Estimates for ideal, clean interfaces

estimated r2SCAN+rVV10 gives hexagonal CdSe(10-10) covered by CsCl-type HoHg(100) (remark: this method failed a lab check: work of separation) a separation work of 1.85 J m⁻².
estimated r2SCAN+rVV10 predicts that tetragonal CoPt(001) covered by cubic LiZn(100) has a separation work of 3.28 J m⁻².